# A fitted model's guesses for known or invented materials

When a rhenium pentafluoride(1 1 0) slab in I4/m, no. 87 (from the bulk band edges) is calculated with ML-HSE, the ionisation energy is 9.31 eV.

We ran ML-HSE on a Li2Ti2Tc2O9(10-12) slab in P-3c1, no. 165 (from the bulk band edges) and found that its ionisation energy is 6.96 eV.

We ran ML-r²SCAN on a Zn2Si2As3P(1 0 1) slab in C2, no. 5 (from the bulk band edges) and found that its ionisation energy is 5.31 eV.

When the (021) surface of LuNbO3 in Pbca (from the bulk band edges) is calculated with ML-r²SCAN, the ionisation energy is 3.90 eV.

We ran ML-r²SCAN on a BaCa2P2(1 0 3) slab in I4/mmm, no. 139 (from the bulk band edges) and found that its ionisation energy is 3.39 eV.

We ran ML-r2SCAN+rVV10 on a C14H8PbN5(1 1 0) slab in C2/c, no. 15 (from the bulk band edges) and found that its ionisation energy is 5.66 eV.

When a Li4MnW3O12(1 0 0) slab in P2, no. 3 (from the bulk band edges) is calculated with ML-r2SCAN+U, the ionisation energy is 4.86 eV.

When a SrAg2TiS4(0 1 0) slab in I222, no. 23 (from the bulk band edges) is calculated with ML-r²SCAN, the ionisation energy is 5.05 eV.

When a CaMg2NiF8(1 1 0) slab in Cmmm, no. 65 (from the bulk band edges) is calculated with ML-r2SCAN+U, the ionisation energy is 8.18 eV.

We ran ML-r2SCAN+U on a RbGa2TiSbO8(1 1 1) slab in P4_2/m, no. 84 (from the bulk band edges) and found that its ionisation energy is 6.49 eV.

When a Cs3SmP2O8(1 0 0) slab in P2_1, no. 4 (from the bulk band edges) is calculated with ML-r2SCAN+rVV10 (remark: 4f levels left out), the ionisation energy is 4.72 eV.

When a VReS4(2 2 1) slab in Pmma, no. 51 (from the bulk band edges) is calculated with ML-HSE, the ionisation energy is 5.70 eV.

When a La3Te4Pb10NO17(0 6 1) slab in Cmmm, no. 65 (from the bulk band edges) is calculated with ML-r²SCAN, the ionisation energy is 4.52 eV.

When the (110) surface of FrFeP2O7 in P21/c (from the bulk band edges) is calculated with ML-r2SCAN+U, the ionisation energy is 6.67 eV.

We ran ML-HSE on the (001) surface of CuVO4·H2O in P-1 (from the bulk band edges) and found that its ionisation energy is 8.02 eV.

We ran ML-HSE on the (210) surface of Zn2Sn3O8 in P4332 (from the bulk band edges) and found that its ionisation energy is 8.29 eV.

When a Cs2CaTe2(1 1 0) slab in Ibam, no. 72 (from the bulk band edges) is calculated with ML-r²SCAN, the ionisation energy is 3.42 eV.

We ran ML-r²SCAN on a GaTa3N6(2 0 1) slab in C2, no. 5 (from the bulk band edges) and found that its ionisation energy is 6.09 eV.

When a BaHfWO6(1 5 1) slab in Cmmm, no. 65 (from the bulk band edges) is calculated with ML-HSE, the ionisation energy is 7.49 eV.

We ran ML-HSE on a Sc2SO6(1 0 0) slab in P4_2/mnm, no. 136 (from the bulk band edges) and found that its ionisation energy is 8.65 eV.

We ran ML-r2SCAN+rVV10 on a CaMg2Sb2(01-13) slab in P-3m1, no. 164 (from the bulk band edges) and found that its ionisation energy is 4.02 eV.

When a (01-12)-oriented surface of CPO-27-Ni (C8H2Ni2O6) (from the bulk band edges) is calculated with ML-HSE, the ionisation energy is 6.92 eV.

When a K2Fr2B2O5(0 0 1) slab in Cmcm, no. 63 (from the bulk band edges) is calculated with ML-HSE, the ionisation energy is 3.69 eV.

When a ZnSn2O5(0 0 1) slab in Cmcm, no. 63 (from the bulk band edges) is calculated with ML-HSE, the ionisation energy is 7.50 eV.

We ran ML-HSE on a GeSnTe2(10-10) slab in R-3c, no. 167 (from the bulk band edges) and found that its ionisation energy is 4.13 eV.

We ran ML-HSE on a BiSb7Te12(0 0 1) slab in C2/m, no. 12 (from the bulk band edges) and found that its ionisation energy is 4.84 eV.

We ran ML-HSE on a ZrGe2O6(1 3 0) slab in C2/c, no. 15 (from the bulk band edges) and found that its ionisation energy is 9.35 eV.

We ran ML-r²SCAN on a Ho2Pd(SO4)2(TeO3)2(1 1 3) slab in P-1, no. 2 (from the bulk band edges) (remark: 4f levels left out) and found that its ionisation energy is 6.68 eV.

We ran ML-HSE on the (10-3) surface of BaBiAlO4 in P21/m (from the bulk band edges) and found that its ionisation energy is 6.26 eV.

When the (001) surface of PdSiSe3 in C2/m (from the bulk band edges) is calculated with ML-HSE, the ionisation energy is 6.19 eV.

When a BaMnSbF(1 1 0) slab in P4/nmm, no. 129 (from the bulk band edges) is calculated with ML-HSE, the ionisation energy is 3.85 eV.

We ran ML-HSE on a silicon dioxide(1 0 0) slab in P2_1/c, no. 14 (from the bulk band edges) and found that its ionisation energy is 10.52 eV.